Estimated by a model fitted to DFT

estimated HSE06 gives a Sb_Hf substitution next to an O_i interstitial in HfZrO4 [Pc] (an ordered alloy) (remark: shallow levels aren't counted) an energy of the +1/-1 transition above the valence band top of 2.06 eV.
ML-HSE06 gives the As_O-Te_O pair in cubic Sc2O3 [Ia-3] (remark: shallow levels aren't counted) a thermodynamic -1/-3 level above the valence band of 5.66 eV.